Formula  Space group  Theory  Result
rhombohedral Sn4Rh2Mg  R-3m  ML-r2SCAN meta-GGA  estimated energy gap 0.00 eV
Ta3B4/ZnO(10-10) stack  -  ML-r2SCAN meta-GGA  interface energy per unit area 1.22 J/m2